At the ML-r²SCAN level, Li4Be3V3O12Cl (P-43n) shows an ion-clamped dielectric constant of 3.02.